ML-r2SCAN+rVV10 gives Rb2PbSnBr6 (P21/c) a cohesive energy of 3.1 eV/atom.
ML-r2SCAN meta-GGA gives monoclinic Hg17CuAl3Se2 (Pc) a cohesive energy of 1.7 eV/atom.
ML-r2SCAN+rVV10 predicts that Ba6RhO2 (C2/m) has a cohesive energy of 4.0 eV/atom.
ML-r2SCAN meta-GGA gives tetragonal ordered Zr0.8Hf0.2Ru (P4/mmm) a cohesive energy of 6.8 eV/atom.
ML-r2SCAN meta-GGA gives trigonal CrIn28Pt3N32 (P3m1) a cohesive energy of 3.8 eV/atom.
ML-r2SCAN+rVV10 gives Cu2Ni3S4 (R3m) a cohesive energy of 4.3 eV/atom.
ML-r2SCAN meta-GGA predicts that rhombohedral Co8Cr2LuSi6 (R-3m) has a cohesive energy of 5.0 eV/atom.
ML-r2SCAN meta-GGA gives tetragonal PdCo4Pt5 (P4/mmm) a cohesive energy of 5.3 eV/atom.
ML-r2SCAN+rVV10 gives tetragonal MoBa2O4 (P4/nmm) a cohesive energy of 5.9 eV/atom.
ML-r2SCAN meta-GGA predicts that Hf7Cr7O16 (Pnma) has a cohesive energy of 6.5 eV/atom.
ML-r2SCAN meta-GGA predicts that tetragonal Ga9Eu8Ba4 (P42/mmc) has a cohesive energy of 2.9 eV/atom.
ML-r2SCAN meta-GGA gives YMg2Te4Bi (R-3m) a cohesive energy of 3.3 eV/atom.
ML-r2SCAN+rVV10 gives monoclinic SnCSe3S (Cm) a cohesive energy of 3.7 eV/atom.
ML-r2SCAN meta-GGA gives orthorhombic Cu5Fe3TeAs3S6 (Pmn21) a cohesive energy of 3.7 eV/atom.
ML-r2SCAN meta-GGA gives tetragonal Pd2SnCo2NbGd2 (P4/mbm) a cohesive energy of 4.9 eV/atom.
ML-r2SCAN+rVV10 gives rhombohedral K3ICl2F2 (R-3) a cohesive energy of 3.2 eV/atom.
ML-r2SCAN+rVV10 gives triclinic C16H13F4Pt (P-1) a cohesive energy of 5.1 eV/atom.
ML-r2SCAN meta-GGA gives tetragonal AgBaKGeS4 (I-4) a cohesive energy of 3.9 eV/atom.
ML-r2SCAN meta-GGA predicts that cubic ZnWTi2 (Fm-3m) has a cohesive energy of 4.8 eV/atom.
ML-r2SCAN meta-GGA predicts that Sr2CdWO6 (I4/m) has a cohesive energy of 5.6 eV/atom.
ML-r2SCAN meta-GGA predicts that rhombohedral SrIrAs (R-3m) has a cohesive energy of 4.7 eV/atom.
ML-r2SCAN meta-GGA predicts that cubic Y4SiP3 (Pm-3m) has a cohesive energy of 5.5 eV/atom.
ML-r2SCAN+rVV10 gives YKTeS (P21/c) a cohesive energy of 4.6 eV/atom.
ML-r2SCAN meta-GGA gives orthorhombic InAu5K3 (Imma) a cohesive energy of 2.8 eV/atom.
ML-r2SCAN meta-GGA predicts that orthorhombic Sc3Sn3Te2Ir3C (Amm2) has a cohesive energy of 5.3 eV/atom.
ML-r2SCAN meta-GGA predicts that hexagonal Ga3RhY2Hf3 (P-62m) has a cohesive energy of 5.2 eV/atom.
ML-r2SCAN meta-GGA predicts that triclinic Au2Pt2Ga9ZnY2 (P1) has a cohesive energy of 3.9 eV/atom.
ML-r2SCAN meta-GGA predicts that hexagonal Ir3Ru3V2 (P-6m2) has a cohesive energy of 6.6 eV/atom.
ML-r2SCAN meta-GGA gives hexagonal AuSc2 (P63/mmc) a cohesive energy of 4.5 eV/atom.
ML-r2SCAN+rVV10 predicts that monoclinic ZrThS6 (Pm) has a cohesive energy of 5.4 eV/atom.
ML-r2SCAN meta-GGA predicts that CaNiGe2Si (I4mm) has a cohesive energy of 4.3 eV/atom.
ML-r2SCAN+rVV10 predicts that orthorhombic ZrTeAs2 (Pmn21) has a cohesive energy of 4.4 eV/atom.